Machine-learning estimates, not calculations

Task: estimate the estimated r²SCAN+rVV10 result for VRh3(100) (Pm-3m) on top of CuAlTe2(103) (I-42d) (remark: this method failed a lab check: work of separation).
Answer: ideal work of separation (W_sep) 2.76 J m⁻²

Task: estimate the estimated r²SCAN+rVV10 result for InP(110) (F-43m) on top of AlSb(110) (F-43m).
Answer: ideal work of separation (W_sep) 1.63 J m⁻²

Task: estimate the estimated r²SCAN+rVV10 result for Ac(111) (Fm-3m) on top of ZnTiO3(0001) (R-3) (remark: this method failed a lab check: work of separation).
Answer: ideal work of separation (W_sep) 1.98 J m⁻²

Q: What does estimated r²SCAN+rVV10 give for Pm(0001) (P6_3/mmc) on top of ThGe(100) (Fm-3m)?
A: The ideal work of separation (W_sep) is 2.3 J m⁻².